Surrogate-model predictions

Crystal	Symmetry	System	Theory	Remark	Charge-state transition level (0/1+) referenced to the VBM [eV]
monoclinic hafnium dioxide	P2₁/c, #14	pair made of Hf-site Lu and N in an interstitial position	estimated HSE06	shallow levels aren't counted	2.24